Surrogate-model predictions for real and hypothetical materials (not calculations).

Task: estimate the ML-r2SCAN result for the (10-14) Hf5Fr8O14 surface (R-3c, rhombohedral).
Answer: ionization energy 3.28 eV

Task: estimate the ML-r2SCAN with hybrid band edges result for 1L MoS2 with an amorphous Hf0.7Dy0.3O1.85 overlayer (remark: a learned potential made the glass; this method failed a lab check; 4f levels left out).
Answer: conduction band offset (CBO, barrier for electrons) 2.85 eV

Task: estimate the ML-r2SCAN result for Cu5Ni2Zr2 (P4/mmm, tetragonal).
Answer: ωp 3.67 eV

Task: estimate the ML-r2SCAN+rVV10 with HSE06 band edges result for R-3m LiRhO2(0001) on I41/a SrAu2O4(100).
Answer: valence band offset ΔEv (positive if lower in the substrate) 0.48 eV